Output of a DFT surrogate for real and hypothetical materials (not first-principles results).

Calculations on Sr2Bi4Ti5O18 [P1, triclinic] with ML-HSE06 yield an electronic permittivity of 5.3.